ML estimates for materials that may not exist (not simulated directly)

ML-r2SCAN predicts that a Pt$_3$Cr/Al$_2$O$_3$ stack (remark: a learned potential made the glass; this method failed a lab check) has an EWF of 5.07 eV.
ML-r2SCAN gives a ZrNi/SiO$_2$ stack (remark: a learned potential made the glass; this method failed a lab check) an EWF of 3.69 eV.
ML-r2SCAN predicts that largely disordered MgCo on amorphous HfO2 (remark: a learned potential made the glass; this method failed a lab check) has an EWF of 3.47 eV.
ML-r2SCAN predicts that a NiRu/SiO$_2$ stack (remark: a learned potential made the glass; this method failed a lab check) has an EWF of 4.35 eV.